Surrogate-model predictions for possibly hypothetical materials (not simulated directly).

GaAs/In0.4375Al0.375Ga0.1875As0.75Sb0.25, pseudomorphic on GaAs0.375Sb0.625(001) by ML-HSE06 + spin-orbit coupling (remark: this method failed a lab check) -> electron barrier from the first layer into the second 0.28 eV
ZnxCd1−xSe (x = 0.125)/ZnS1−xSex (x = 0.375), pseudomorphic on Ge(110) by ML-HSE06 + spin-orbit coupling (remark: this method failed a lab check) -> electron barrier from the first layer into the second 0.63 eV
InAs/AlxGa1−xSb (x = 0.75), pseudomorphic on Al0.5625Ga0.4375Sb(110) by ML-HSE06 + spin-orbit coupling (remark: this method failed a lab check) -> electron barrier from the first layer into the second 1.49 eV
GaAs1−xSbx (x = 0.1875)/AlAs1−xPx (x = 0.875), pseudomorphic on In0.41Al0.59As(110) by ML-HSE06 + spin-orbit coupling (remark: this method failed a lab check) -> electron barrier from the first layer into the second 0.12 eV
In0.375Al0.625P0.9375Sb0.0625/Zn0.5Mg0.5S0.1875Se0.8125 on GaAs(110) by ML-HSE06 + spin-orbit coupling (remark: this method failed a lab check) -> electron barrier from the first layer into the second 0.10 eV
Al0.3125Ga0.6875As/Al0.25Ga0.75As0.625Sb0.375 on GaAs(001) by ML-HSE06 + spin-orbit coupling (remark: this method failed a lab check) -> electron barrier from the first layer into the second 0.06 eV
In0.75Ga0.25As0.25Sb0.75/AlxGa1−xSb (x = 0.125), pseudomorphic on In0.375Al0.625As(001) by ML-HSE06 + spin-orbit coupling (remark: this method failed a lab check) -> electron barrier from the first layer into the second 0.50 eV
InAs0.1875P0.8125/MgTe on InAs(001) by ML-HSE06 + spin-orbit coupling (remark: this method failed a lab check) -> electron barrier from the first layer into the second 1.49 eV
CdxMg1−xS (x = 0.3125)/Si1−xSnx (x = 0.09375), pseudomorphic on Ge(001) by ML-HSE06 + spin-orbit coupling (remark: this method failed a lab check) -> electron barrier from the first layer into the second -0.36 eV
GaAs1−xPx (x = 0.5625)/AlxGa1−xP (x = 0.25), pseudomorphic on Al0.3125Ga0.6875P(001) by ML-HSE06 + spin-orbit coupling (remark: this method failed a lab check) -> electron barrier from the first layer into the second -0.14 eV
In0.0625Al0.9375As0.25Sb0.75/InAs1−xPx (x = 0.6875), pseudomorphic on InP(110) by ML-HSE06 + spin-orbit coupling (remark: this method failed a lab check) -> electron barrier from the first layer into the second -0.57 eV
In0.375Al0.125Ga0.5As0.9375P0.0625/Hg0.3125Zn0.5Mg0.1875S0.5625Te0.4375, pseudomorphic on CdS0.125Se0.875(001) by ML-HSE06 + spin-orbit coupling (remark: this method failed a lab check) -> electron barrier from the first layer into the second 0.22 eV
InxGa1−xAs (x = 0.25)/InxAl1−xAs (x = 0.1875), pseudomorphic on InAs0.5P0.5(001) by ML-HSE06 + spin-orbit coupling (remark: this method failed a lab check) -> electron barrier from the first layer into the second 0.77 eV
In0.5625Al0.4375As0.5P0.5/AlxGa1−xSb (x = 0.125), pseudomorphic on InAs0.75P0.25(001) by ML-HSE06 + spin-orbit coupling (remark: this method failed a lab check) -> electron barrier from the first layer into the second 0.33 eV
In0.0625Al0.875Ga0.0625As/GaAs0.8125P0.1875 on Ge(001) by ML-HSE06 + spin-orbit coupling (remark: this method failed a lab check) -> electron barrier from the first layer into the second -0.07 eV
Si1−xGex (x = 0.4375)/Si0.28125Ge0.625Sn0.09375, pseudomorphic on Ge(001) by ML-HSE06 + spin-orbit coupling (remark: this method failed a lab check) -> electron barrier from the first layer into the second 0.41 eV
InxGa1−xAs (x = 0.25)/Ge, pseudomorphic on InP(001) by ML-HSE06 + spin-orbit coupling (remark: this method failed a lab check) -> electron barrier from the first layer into the second 0.07 eV
GaN/Mg0.125Cd0.125Zn0.75O on GaN(0001) by ML-HSE06 + spin-orbit coupling (remark: this method failed a lab check) -> electron barrier from the first layer into the second -0.54 eV
In0.1875Ga0.8125As0.5P0.5/GaP, pseudomorphic on GaAs(001) by ML-HSE06 + spin-orbit coupling (remark: this method failed a lab check) -> electron barrier from the first layer into the second -0.08 eV
Si0.8125Ge0.1875/Si on Si0.5Ge0.5(110) by ML-HSE06 + spin-orbit coupling (remark: this method failed a lab check) -> electron barrier from the first layer into the second -0.11 eV
In0.625Ga0.375As0.5625Sb0.4375/In0.5Al0.1875Ga0.3125As, pseudomorphic on InAs(001) by ML-HSE06 + spin-orbit coupling (remark: this method failed a lab check) -> electron barrier from the first layer into the second -0.01 eV
GaP0.25Sb0.75/In0.25Al0.75As0.75Sb0.25 on InP(001) by ML-HSE06 + spin-orbit coupling (remark: this method failed a lab check) -> electron barrier from the first layer into the second 0.12 eV
AlxGa1−xP (x = 0.75)/GaAs1−xPx (x = 0.625), pseudomorphic on In0.375Al0.625As(001) by ML-HSE06 + spin-orbit coupling (remark: this method failed a lab check) -> electron barrier from the first layer into the second 0.24 eV
In0.125Al0.6875Ga0.1875N/In0.3125Al0.5625Ga0.125N, pseudomorphic on GaN(10−10) by ML-HSE06 + spin-orbit coupling (remark: this method failed a lab check) -> electron barrier from the first layer into the second -0.61 eV